Formula & Space group & Case & Theory & Remark & Result \\
\hline
calcium bismuth tantalate & Cmc2$_{1}$ & Cr$_{\mathrm{Bi}}$ center, in the growth regime where the defect forms most readily & ML-r2SCAN with HSE06 band edges & further charges may be stable & formation energy with Fermi level in mid gap 1.7 eV \\
ThAc$_{2}$BaSbS$_{3}$ & P1 & - & ML-r²SCAN & - & bulk modulus 64 GPa \\
In$_{2}$SiAg$_{2}$GeSe$_{8}$ & Cmmm & V$_{\mathrm{Ag}}$ center & ML-r2SCAN+rVV10 with HSE06 band edges & further charges may be stable & transition level above valence band (0/-1) 0.1 eV \\
magnesium mercury sulfide Mg$_{2}$HgS$_{3}$ & Fdd2 & vanadium-on-magnesium substitution & ML-HSE & further charges may be stable & transition level above valence band (0/-1) 3.0 eV \\
NaGeO$_{5}$P & C2/c & - & ML-r²SCAN & - & electron effective mass 0.5 electron masses \\
Si$_{0.67}$Ca$_{0.27}$K$_{0.06}$O$_{1.64}$ glass & - & - & ML-r2SCAN+rVV10 & a learned potential made the glass & density 2.5 g/cm³ \\
intermetallic Pt$_{3}$Al$_{7}$ & Im-3m & - & ML-r²SCAN & without LO-TO splitting & highest zone-center phonon 382 cm⁻¹ \\
praseodymium dihydride (111) (Fm-3m)/Ba$_{3}$P$_{2}$O$_{8}$(0001) (R-3m) stack & - & - & ML-r2SCAN+rVV10 with HSE06 band edges & this method failed a lab check; 4f levels left out & electron barrier 2.5 eV \\
Sc$_{0.7}$N$_{0.15}$H$_{0.15}$ glass (1.981 g/cm3) & - & - & ML-r2SCAN+rVV10 & a learned potential made the glass & formation energy -0.7 eV/atom \\
molybdenum ditelluride (0001) (P6$_{3}$/mmc)/CuBS$_{2}$(103) (I-42d) & - & - & ML-r2SCAN+rVV10 with HSE06 band edges & - & valence offset (film less substrate) 0.5 eV \\
lithium zirconium sulfide Li$_{2}$Zr$_{7}$S$_{9}$ & P-6m2 & (0001) face & ML-r²SCAN & - & surface energy 0.5 J/m² \\
Sn$_{0.65}$Al$_{0.24}$In$_{0.11}$O$_{1.82}$ glass & - & - & ML-r2SCAN+rVV10 & a learned potential made the glass & Young's modulus 136 GPa \\
β-Al0.25Ga1.75O3/β-Al1.25In0.25Ga0.5O3 on β-AlGaO3(010) & - & - & an ML model of a dielectric-dependent hybrid + SOC & this method failed a lab check & electron barrier from the first layer into the second 0.5 eV \\
amorphous Si55Ba45 oxynitride with 15% N & - & - & ML-r2SCAN+rVV10 & a learned potential made the glass & density 4.2 g/cm³ \\
SrSCNCl & P2$_{1}$/m & - & ML-r2SCANh & - & electronic permittivity 3.1 \\
FeReO3 & Pnma & (001) surface & ML-r²SCAN & - & ionization energy 4.5 eV \\
lead titanate–lanthanum scandate heterointerface grown on CaZrO$_{3}$(001) & - & - & an ML model of a dielectric-dependent hybrid + SOC & this method failed a lab check & electron barrier from the first layer into the second 2.8 eV \\
Ac$_{3}$Rb$_{2}$As$_{2}$F$_{21}$ & P6$_{3}$/m & Ti$_{\mathrm{Ac}}$ center, in the growth regime where the defect forms most readily & ML-r2SCAN with HSE06 band edges & further charges may be stable & formation energy with Fermi level in mid gap 2.0 eV \\
strontium cobalt arsenide SrCo$_{3}$As$_{2}$ & P-1 & - & ML-GGA-PBEsol & - & formation energy -0.5 eV per atom \\
Ga$_{0.75}$Al$_{0.25}$As–Al$_{0.75}$Ga$_{0.25}$As$_{0.375}$P$_{0.625}$ heterointerface grown on GaP(110) & - & - & ML-HSE06 + SOC & this method failed a lab check & electron barrier from the first layer into the second -0.2 eV \\
O$_{2}$B & R-3m & (0001) face & ML-r²SCAN & - & surface energy 0.1 J/m² \\
Mg9Be3B2N8 & Cmcm & (001) surface & ML-r²SCAN & - & adsorption energy of F by r2SCAN -2.8 eV \\
Al$_{0.73}$Ge$_{0.16}$Zr$_{0.07}$La$_{0.04}$O$_{1.61}$ glass & - & - & ML-r2SCAN+rVV10 & a learned potential made the glass & density 3.8 g/cm³ \\
intermetallic W$_{4}$V$_{5}$ & I4/mmm & (332) face & ML-r²SCAN & - & surface energy 3.3 J/m² \\
monolayer PtTe2 on W(100) & - & - & ML-r2SCAN+rVV10 & - & unrelaxed work of separation 3.2 J/m² \\
barium zinc oxide Ba$_{2}$ZnO$_{3}$ & C2/c & K$_{\mathrm{Ba}}$ center, in the growth regime where the defect forms most readily & ML-r2SCAN with HSE06 band edges & further charges may be stable & formation energy with Fermi level in mid gap -0.8 eV \\
Zr$_{0.43}$Ba$_{0.32}$Nb$_{0.25}$O$_{1.8}$ glass & - & - & ML-r²SCAN & a learned potential made the glass & static dielectric constant 18 \\
amorphous SiO2/HfO2 with an oxide layer of 50% Tc and 50% Po & - & - & ML-r²SCAN & a learned potential made the glass; this method failed a lab check; the HfO2 is largely crystalline & threshold shift -0.60 V \\
scandium monoselenide in contact with gallium nitride (000-1) & - & - & ML-r²SCAN & - & interface energy -0.1 J/m² \\
thallium calcium sulfide Tl$_{2}$CaS$_{2}$ & R-3m & Er$_{\mathrm{Ca}}$ center & ML-HSE & further charges may be stable; 4f levels left out & transition level above valence band (+1/0) 1.7 eV \\
ruthenium dioxide (101) (P4$_{2}$/mnm)/terbium nitride (100) (Fm-3m) stack & - & - & ML-r2SCAN+rVV10 with HSE06 band edges & this method failed a lab check; 4f levels left out & electron barrier 0.4 eV \\
magnesium cadmium nickel oxide Mg$_{6}$CdNiO$_{8}$ & P4/mmm & - & ML-r2SCAN+U and HSE06 & - & static dielectric constant 12 \\